Machine-learning estimates, not calculations

TiPtSn(110) covered by NdZn(100) by ML-estimated r²SCAN+rVV10 (remark: this method failed a lab check: work of separation) → interfacial work of separation 2.76 J/m^2
I-4 Zr3Te(100) on Pm-3n Mo3Ga(100) by ML-estimated r²SCAN+rVV10 → interfacial work of separation 3.84 J/m^2
WC(112̄0) covered by NbGa₃(001) by ML-estimated r²SCAN+rVV10 → interfacial work of separation 3.74 J/m^2
ZnSnSb₂(110) covered by CuAl(112̄) by ML-estimated r²SCAN+rVV10 (remark: this method failed a lab check: work of separation) → interfacial work of separation 1.55 J/m^2
CaO(100) covered by RhSi(110) by ML-estimated r²SCAN+rVV10 (remark: this method failed a lab check: work of separation) → interfacial work of separation 1.2 J/m^2
W(110) coating on C40-type NbSi₂(0001) by ML-estimated r²SCAN+rVV10 (remark: this method has passed no lab check, and failed one on pairs that react) → interfacial work of separation 4.94 J/m^2
Bi₂Te₂S(0001) covered by PdTe(0001) by ML-estimated r²SCAN+rVV10 (remark: this method failed a lab check: work of separation) → interfacial work of separation 0.84 J/m^2
AlN(101̄0) covered by CsCuO(110) by ML-estimated r²SCAN+rVV10 → interfacial work of separation 0.73 J/m^2
cubic GeTe(111) covered by Re(0001) by ML-estimated r²SCAN+rVV10 (remark: this method failed a lab check: work of separation) → interfacial work of separation 2.37 J/m^2
Al(100) covered by Cu₃Au(100) by ML-estimated r²SCAN+rVV10 → interfacial work of separation 3.36 J/m^2
CuSe₂(010) covered by BaAg₂(011) by ML-estimated r²SCAN+rVV10 → interfacial work of separation 1.48 J/m^2
Pd₄S(100) covered by ZrH₂(101) by ML-estimated r²SCAN+rVV10 → interfacial work of separation 3.1 J/m^2